# Output of a DFT surrogate for real and hypothetical materials (not simulated directly)

Lu₃Ga₅Sn₄W (#174) was studied in ML-DFT-r2SCAN, where its bulk resistivity at room temperature equals 36.3 μΩ cm.
Cu₂Bi₂Se₃ (#166) was studied in ML-DFT-r2SCAN, where its compression modulus equals 53 GPa.
Ni_Mg in Mg₂HgZnS₄ (#31) (Δμ at the growth limit of lowest defect ΔH_f) was studied in ML-r²SCAN+rVV10 with HSE06 band edges (remark: further charges may be stable), where its formation energy with the Fermi level at midgap equals 0.49 eV.
the Ga₀.₇₅Al₀.₂₅N/Zn₀.₆₈₇₅Mg₀.₃₁₂₅O heterojunction grown on ZnO(0001) was studied in ML-HSE06 + SOC (remark: this method failed a lab check), where its conduction band offset of the second layer with respect to the first layer equals -0.18 eV.
The (100) surface of AlO(OH) (Pmn21) (from the bulk band edges) was studied in ML-DFT-HSE06, where its ionization potential equals 7.75 eV.
PtTe₂(0001)/Sc₄C₃(100) was studied in ML-r²SCAN+rVV10 with HSE06 band edges (remark: this method failed a lab check), where its electron Schottky barrier equals 0.85 eV.
Ca2MgO3 (Pmn21) was studied in ML-DFT-r2SCAN, where its formation energy per atom equals -3.03 eV/atom.
Within ML-DFT-r2SCAN, Pa₂O₄S (#166) (remark: without LO-TO splitting) is found to have a highest phonon wavenumber at q = 0 (without LO–TO splitting) of 602 cm^-1.
Within ML-r²SCAN+rVV10, the (101̄) facet of CdC₂S₂O₆F₆ (#12) is found to have an ionization potential of 8.37 eV.
Sr₇Ge₁₅Te₇₈ glass (at.%) was studied in ML-r²SCAN+rVV10 (remark: a learned potential made the glass), where its Young's modulus of elasticity equals 20.6 GPa.
Within ML-r²SCAN+rVV10, Sn₂SbPd₂Se₇ (#115) is found to have a formation energy per atom of -0.32 eV/atom.
The (010) surface of Hf5V5Ge6 (Amm2) was studied in an ML model of the study of adsorption in HSE06+D4 (starting from r²SCAN's structures), where its energy of adsorption of sulfur from D4-corrected HSE06 equals -3.65 eV.
P63/mmc Zr(0001) on P63mc BeO(10-10) was studied in ML-r²SCAN+rVV10 with HSE06 band edges (remark: this method failed a lab check), where its electron Schottky barrier equals 4.49 eV.
HoHIBr (#2) (temperature: 300) was studied in ML-r²SCAN+rVV10, where its isotopically pure average lattice thermal conductivity at room temperature (r2SCAN, BTE) equals 3.6 W/(m·K).
Within ML-DFT-r2SCAN, a-SiO₂/a-HfO₂ (Sc oxide layer, 10.9×10¹⁴ cations cm⁻²) (remark: a learned potential made the glass; this method failed a lab check; the HfO2 is largely crystalline) is found to have a V_t shift of -0.118 V.
W₂S₂N₃ (#25) was studied in ML-r²SCAN+rVV10, where its formation energy per atom equals -0.49 eV/atom.